Machine-learning estimates, not calculations

At the ML-r2SCAN+rVV10 level, a tetragonal TaP(103)/orthorhombic TiSi(110) junction shows a work of separation of 2.55 J/m².
According to ML-r2SCAN+rVV10, a cubic NiMnSb(111)/hexagonal HfB$_2$(11-20) junction has a work of separation of 3.48 J/m².
At the ML-r2SCAN+rVV10 level, a trigonal CaIr$_2$P$_2$(0001)/hexagonal WSe$_2$(0001) junction shows a work of separation of 0.57 J/m².
According to ML-r2SCAN+rVV10, R-3m RbDyS2(11-20) on C2/m AlNbO4(001) has a work of separation of 0.6 J/m².
At the ML-r2SCAN+rVV10 level, Fm-3m Cu(111) on Fd-3m YIr2(110) shows a work of separation of 3.39 J/m².
At the ML-r2SCAN+rVV10 level, a monoclinic TaSb$_2$(20-1)/fcc Pb(110) junction shows a work of separation of 1.04 J/m².
At the ML-r2SCAN+rVV10 level, a rhombohedral Pt$_3$Te$_4$(0001)/cubic V$_3$Ge(111) junction shows a work of separation of 2.6 J/m².
At the ML-r2SCAN+rVV10 level, the ReB$_2$(11−20) (rhenium diboride type)/Cu(001) interface (remark: this method has passed no lab check, and failed one on pairs that react) shows a work of separation of 3.95 J/m².